Surrogate-model predictions

formula	space group	case	theory	association energy (positive means attraction) for Fermi level at the host's own trapped hole's level [eV]
polar orthorhombic hafnium oxide	Pca2_1	S_O-Cu_i associate	ML-estimated HSE06	-2.57